{"formula": "ZnTe3Se2O7 (01-11) surface", "sg": "P3, no. 143", "xc": "ML-r²SCAN", "ionization energy [eV]": 5.88}
{"formula": "TlSbP2Se6", "sg": "P21, no. 4", "case": "point defect Se_i", "xc": "ML-HSE", "remark": "further charges may be stable", "transition level above valence band (+1/0) [eV]": 0.49}